Output of a DFT surrogate for real and hypothetical materials:

La3FeBi (R3m) | ML-r2SCAN+rVV10 | plasma frequency: 2.29 eV
AlSe (R3m), $\mathrm{V_{Se}}$ defect | ML-r2SCAN+rVV10 with HSE06 band edges (remark: further charges may be stable) | transition level above valence band (0/-1): 1.31 eV